Surrogate-model predictions for materials that may not exist (not calculations).

We ran ML-r2SCAN+rVV10 on the Ni(100)–1L WSi2N4 interface and found that its work of adhesion W_adh for rigid separation is 0.78 J m-2. When NaLu2SiAg3O7 (space group C2) is calculated with ML-r2SCAN+rVV10, the bulk modulus K is 112 GPa.